Estimates, from a fitted model

ML-estimated atomic volume [Å³ per atom]
EuH6Ag3C6N6O3: 13.4
Zn2CaSb2H8O12: 9.3
EuH10N2Cl5O: 13.4
FePH3C1.99Ru0.01O4: 11.8
Li2La2: 30
Eu2Na2AlP3S12: 23
Ga4Ba5Si5 (#104): 28
CuMnLa2O6: 11.8
BiErDy: 28
LiGaP4O12: 12.3
Cu2Li2BaAs2O9: 12.3
CsBiF3O: 19.8
Sc2Cs3Br9: 35
Re3Er2B6: 11.6
SbRh3: 15.1
Sb2H5SeC2O6 (#14): 12.1
Tb5Ti2AgSe5S7 (Pnma): 22
YNaGeO4: 14.0
H4Si6SCl3F: 19.8
MoO8SrV2: 14.0
La4Ag2Pt4S11: 21
RbTb6K2O10F: 16.2
SO3CCl3: 20
Hf2K4Ge3O12: 14.8